Estimated by a model fitted to DFT

We ran estimated HSE06 on the (Cr_i + F_i) complex in cubic diamond (C) and found that its complex binding energy (neutral pair from neutral constituents, positive if bound) is 6.05 eV.